Rough figures, taken from calculations and perturbed at random

According to approximate DFT-HSE06, vanadium (V, which isn't a vacancy) on Si's site next to a vacancy of Si in 4H-SiC [P63mc] (remark: vanadium_Si–v_Si can rearrange into a lower defect) has a (2-/3-) defect level above the top of the valence band of 2.63 eV.

At the approximate r2SCAN level, Mo on the Ti site paired with a Ti vacancy in TiN (rock-salt) (remark: The test that the top is a first-order saddle didn't settle) shows an activation energy for migration (in all three dimensions) of 4.22 eV.

At the approximate HSE06 level, Ca on Al's site next to Zr on Al's site in wurtzite AlN shows a position of the +1/0 level above the VBM of 0.21 eV.

According to approximate HSE06, a C_Ga substitution next to a V_N vacancy in wurtzite GaN (remark: C_Ga–v_N can rearrange into a lower defect) has a binding energy (positive if they attract) (C_Ga(+1) + v_N(-1) → C_Ga–v_N(0)) of 2.1 eV.

At the approximate HSE06 level, N on O's site next to Sc on Hf's site in monoclinic HfO2 shows a pair binding energy at total charge -2 of -0.33 eV.

At the approximate HSE06 level, a F atom occupying an O site beside a B atom occupying a Si site in α-quartz SiO2 (remark: B_Si–F_O(-2) has rearranged away from the named sites) shows a 0/-2 level relative to the VBM of 7.62 eV.

At the approximate HSE06 level, mobile interstitial As in the +5 charge state in SrTiO3 (tetragonal) shows a hopping barrier for long-range diffusion (in all three dimensions) of 1.8 eV.

According to approximate r2SCAN, the interstitial N atom in the +1 charge state in ZnSe (zinc-blende, unpaired electrons: 2) (remark: If the spin changes on the way, to 0 unpaired electrons, the barrier in r2SCAN could be as low as 0.99 eV; If the spin changes on the way, to 0 unpaired electrons, the barrier in HSE06 could be as low as 1.06 eV; In r2SCAN, in the smaller cell, this record's own spin lies at only 0.99 eV at the highest saddle of the path with 0 unpaired electrons) has an activation energy for migration (in all three dimensions) of 1.21 eV.

At the approximate HSE06 level, the first-neighbour pair formed by the O vacancy and the Y_Sn substitutional defect in α-SnO [P4/nmm] (remark: Y_Sn–v_O(+1) has rearranged away from the named sites) shows an equilibrium binding energy at mid-gap of 0.12 eV.

According to approximate r2SCAN, interstitially diffusing Br [-1] in cubic BN has a migration barrier (in all three dimensions) of 4.29 eV.

According to approximate HSE06, Se on Si's site next to Sn on Si's site in silicon has an association energy for Se_Si(+2) + Sn_Si(0) → Se_Si–Sn_Si(+2) of 0.05 eV.

At the approximate HSE06 level, the nearest-neighbour pair of Zr occupying one Sc site and the Zr-on-Sc substitution in cubic Sc2O3 [Ia-3] shows a ε(-1/-2) above the valence band maximum of 5.92 eV.

At the approximate HSE06 level, the Mg_Hf-Si_Hf complex in Hf0.5Zr0.5O2 in hafnia's polar orthorhombic form, with Hf and Zr in alternate (001) planes (remark: some electrons of Mg_Hf–Si_Hf(-4) may be the host's own; Mg_Hf–Si_Hf(-4) may not be converged) shows a transition level above valence band (-2/-4) of 5.14 eV.

At the approximate HSE06 level, C on the S sublattice immediately neighbouring a vacancy on the S sublattice in bulk 2H-MoS2 shows a binding energy with pair and constituents neutral of 1.32 eV.

According to approximate HSE06, Sn in place of one Ge atom paired with a missing Ge atom in SiGe, ordered as zinc blende (the real alloy is random) (remark: Sn_Ge–v_Ge(0) can rearrange into a lower defect; Sn_Ge(0) can rearrange into a lower defect; v_Ge(0) can rearrange into a lower defect) has a binding energy (positive if they attract) (Fermi level at the valence band's top) of 0.94 eV.

According to approximate HSE06, C substituting for Si in β-Si3N4 has a ε(+1/0) − E_V of 0.87 eV.